Estimates for ideal, clean interfaces

| compound | functional | remark | work of separation [J m-2] |
|---|---|---|---|
| P63/mmc K3P(10-10) on Pnma LaRhO3(110) | ML-predicted r2SCAN+rVV10 | - | 1.36 |
| Pm-3m FeCo(110) on I4/mcm W5Si3(110) | ML-predicted r2SCAN+rVV10 | - | 4.51 |
| ScNiBi (110) covered by Mo (110) | ML-predicted r2SCAN+rVV10 | this method failed a lab check: work of separation | 3.45 |
| InSe (0001) (P-6m2) covered by Zr2Ni (110) | ML-predicted r2SCAN+rVV10 | this method failed a lab check: work of separation | 2.18 |